Output of a DFT surrogate (not first-principles results)

When iodine substituting for tin in SnGeF6 (R-3, rhombohedral) (in the growth that favours it most) is calculated with ML-r²SCAN with HSE06 band edges (remark: further charges may be stable), the energy of defect formation with the Fermi level at the gap centre is 1.8 eV. We ran ML-DFT (r2SCAN) on F in Ni at 900 K and found that its grain boundary segregation free energy is -1.4 eV. We ran ML-DFT (r2SCAN) on the (10-14) facet of WO2F2 (R32, rhombohedral) and found that its surface formation energy is 0.3 J m⁻². We ran ML-DFT (r2SCAN) on BaIn3Sn (Imm2) and found that its modulus of rigidity (G) is 13 GPa. We ran ML-r²SCAN and HSE06 on V2O2F3 (C2/c, monoclinic) and found that its static relative permittivity is 13. When the (310) facet of antiperovskite La3AlC is calculated with ML-r²SCAN+rVV10, the work function is 2.6 eV. We ran an ML model of a dielectric-dependent hybrid + SOC on the interface of La0.5Bi0.5ScO3 with Sr0.5Pb0.5SnO3 on BaZr0.75Ti0.25O3(001) (remark: this method failed a lab check) and found that its ΔEc (Sr0.5Pb0.5SnO3 relative to La0.5Bi0.5ScO3) is -1.0 eV. We ran ML-DFT (r2SCAN) on AcRhTcO6 (P312, trigonal) and found that its electron effective mass is 4 m₀. We ran ML-r²SCAN+rVV10 on a-W0.84Hf0.1Te0.06Ox (remark: a learned potential made the glass) and found that its ρ is 5.6 g/cm3. We ran ML-RPBE on the (111) facet of Ta5Sn12 (P4/mmm, tetragonal) and found that its N adsorption energy (RPBE) is -1.1 eV. When a neutral oxygen-site vacancy in Ni8CO4 (P-4m2, tetragonal) (O-rich) is calculated with ML-DFT (r2SCAN), the energy of formation is 2.5 eV. When Ba3YScS6 (R-3c, rhombohedral) is calculated with ML-DFT (r2SCAN), the isotope-pure κph at room temperature, averaged over directions (BTE, r2SCAN) is 2.3 W/(m·K). When a neutral Sb vacancy in Ni2PtSb6 (P-31m) (Sb-rich) is calculated with ML-DFT (r2SCAN), the energy of formation is 2.0 eV. We ran ML-DFT (r2SCAN) on the (0001) surface of CuZr2N3 (P-3m1) and found that its surface formation energy is 1.2 J m⁻². When Mo(110) in contact with spinel-structured MgGa2O4(001) is calculated with ML-r²SCAN+rVV10 with HSE06 band edges, the electron barrier height is 1.1 eV. When Sr12Cd3Te3SeS11 (C2/m, monoclinic) is calculated with ML-r²SCAN+rVV10, the isotope-pure κph at room temperature, averaged over directions (BTE, r2SCAN) is 2.9 W/(m·K). We ran ML-HSE06 + SOC on the interface of ZnCdSe (31.25% Zn) with InAsP (31.25% P) on ZnTe(001) (remark: this method failed a lab check) and found that its ΔEv (Zn0.3125Cd0.6875Se relative to InAs0.6875P0.3125) is -0.6 eV. We ran ML-r²SCAN+U on the (11-1) facet of LiNi4CrO6 (C2/m, monoclinic) (from the bulk band edges) and found that its ionization potential is 4.8 eV. When Zr2IrAu3 (Amm2, orthorhombic) is calculated with ML-DFT (r2SCAN), the formation energy from the elements is -0.7 eV atom⁻¹. When InGa4Sb5 (Imm2, orthorhombic) is calculated with ML-r²SCANh, the electronic part of the relative permittivity (εel) is 14. We ran ML-hybrid DFT (HSE06) on Nd2ZnFeO6 (R-3, rhombohedral) (remark: 4f levels left out) and found that its predicted electronic band gap is 0.4 eV. We ran ML-DFT (r2SCAN) on a-Zr0.59La0.23Ti0.18O1.89 (remark: a learned potential made the glass) and found that its dielectric constant κ (static) is 24. We ran ML-DFT (r2SCAN) on the (001) surface of BaNi2P2 (I4/mmm) and found that its work function is 1.4 eV. We ran ML-r²SCAN and r²SCAN+rVV10 on BaPbV2O7 (Pc) and found that its electronic part of the relative permittivity (εel) is 4.1.